Estimates for ideal, clean interfaces

formula, theory, remark, work of separation W_sep [J/m²]
KNbO3(100) (Amm2) deposited on NaTmS2(10-14) (R-3m), estimated r2SCAN+rVV10, -, 0.46
Sr(111) on Ta2B(101) (CuAl2 structure), estimated r2SCAN+rVV10, "this method has passed no lab check, and failed one on pairs that react", 2.11
ZrSi2(001) (Cmcm) deposited on ErAs(100) (Fm-3m), estimated r2SCAN+rVV10, -, 1.38
Bi2Te2S(0001) (R-3m) deposited on GeS(001) (Pnma), estimated r2SCAN+rVV10, -, 0.22
ScB2(11-20) (P6/mmm) deposited on Nb2O5(100) (C2/c), estimated r2SCAN+rVV10, this method failed a lab check: work of separation, 2.39
VFeSb(110) (F-43m) deposited on LaCuOSe(102) (P4/nmm), estimated r2SCAN+rVV10, -, 1.51
Tm2O3(110) (Ia-3) deposited on HfO2(110) (Fm-3m), estimated r2SCAN+rVV10, -, 3.12
WC(11-20) (P-6m2) deposited on NdB6(111) (Pm-3m), estimated r2SCAN+rVV10, -, 3.4
Ag(100) (Fm-3m) deposited on ZrSi(010) (Cmcm), estimated r2SCAN+rVV10, -, 2.19
Im-3m Cs(100) on Fm-3m Pt(100), estimated r2SCAN+rVV10, -, 1.93
Ge(100) (Fd-3m) deposited on CuInTe2(001) (I-42d), estimated r2SCAN+rVV10, -, 1.31
I4/mmm MoSi2(001) on Fm-3m TaC(100), estimated r2SCAN+rVV10, -, 3.52
C2/m Ta2Te3(20-1) on P42/mnm TaO2(110), estimated r2SCAN+rVV10, -, 0.41
P63/mmc Tc(0001) on R-3 SbI3(0001), estimated r2SCAN+rVV10, this method failed a lab check: work of separation, 1.21
P4/nmm PaAs2(001) on Pnma NiGe(001), estimated r2SCAN+rVV10, -, 1.35
ZrH2(101) (I4/mmm) deposited on BN(0001) (P63/mmc), estimated r2SCAN+rVV10, this method failed a lab check: work of separation, 0.38
TiAl(001) (P4/mmm) deposited on Ca2SnO4(010) (Pbam), estimated r2SCAN+rVV10, this method failed a lab check: work of separation, 4.52
PrMg2(111) (Fd-3m) deposited on RuAl(110) (Pm-3m), estimated r2SCAN+rVV10, -, 3.15
P4/mmm TaRu(101) on P63/mmc BaAgP(10-10), estimated r2SCAN+rVV10, this method failed a lab check: work of separation, 1.81
Fm-3m HfB12(110) on P63/mmc LiO(11-20), estimated r2SCAN+rVV10, this method failed a lab check: work of separation, 4.63
Ca(111) (Fm-3m) deposited on NiTe2(0001) (P-3m1), estimated r2SCAN+rVV10, -, 2.13
Ti2O(0001) (P-3m1) deposited on TiN(100) (Fm-3m), estimated r2SCAN+rVV10, -, 3.13
Mo3Ge(100) (Pm-3n) deposited on Pa(110) (I4/mmm), estimated r2SCAN+rVV10, -, 4.33
Fe(111) (Im-3m) deposited on Hf5Ge3(0001) (P63/mcm), estimated r2SCAN+rVV10, -, 4
NbIr(110) (P4/mmm) deposited on Sr3As4(010) (Fdd2), estimated r2SCAN+rVV10, this method failed a lab check: work of separation, 2.2
C2/m Ni3Sn4(100) on Pnna BiNbO4(100), estimated r2SCAN+rVV10, this method failed a lab check: work of separation, 1.43
P-43m Cu3NbSe4(100) on I41/a SrMoO4(001), estimated r2SCAN+rVV10, -, 0.77
Fd-3m YPt2(110) on P4/mbm Mo3B2(110), estimated r2SCAN+rVV10, -, 4.06
NiSi(111) (Pnma) deposited on Nb5B6(010) (Cmmm), estimated r2SCAN+rVV10, -, 4.76
Ibam V6Si5(010) on Im-3m Li(100), estimated r2SCAN+rVV10, -, 2.14
CuAu(001) (P4/mmm) deposited on HgI2(001) (P42/nmc), estimated r2SCAN+rVV10, this method failed a lab check: work of separation, 1.27
NiSi(001) (Pnma) deposited on PtAl(110) (P213), estimated r2SCAN+rVV10, -, 3.32